1. trigonal GeIBrCl2 (P-3): ML-r²SCAN+rVV10 hole effective mass m_h* 5 m₀
2. monoclinic Ba3LaAl2O8 (P2_1/c): ML-r²SCAN hole effective mass m_h* 6 m₀
3. monoclinic Cs2Pd(SeO3)2 (C2/m): ML-r²SCAN hole effective mass m_h* 10 m₀
4. triclinic In4Bi2H3O6F3 (P1): ML-r²SCAN+rVV10 hole effective mass m_h* 3.2 m₀
5. C12H15ClV2O2S (P-1): ML-r²SCAN+rVV10 hole effective mass m_h* 24 m₀
6. rhombohedral NaCrTeS (R3m): ML-r²SCAN hole effective mass m_h* 1.1 m₀
7. Sr4Hf3GeO16 (I41/a): ML-r²SCAN hole effective mass m_h* 6 m₀
8. cubic Mg3MnTe4 (P-43m): ML-r²SCAN hole effective mass m_h* 1.6 m₀
9. trigonal BaB12As12 (P31c): ML-r²SCAN hole effective mass m_h* 0.5 m₀
10. Hf7MnO16 (P4/mmm): ML-r²SCAN+U hole effective mass m_h* 2.1 m₀
11. orthorhombic InSiPS (Pmn2_1): ML-r²SCAN hole effective mass m_h* 0.5 m₀
12. orthorhombic F28H24O4S4 (Ama2): ML-r²SCAN+rVV10 hole effective mass m_h* 14 m₀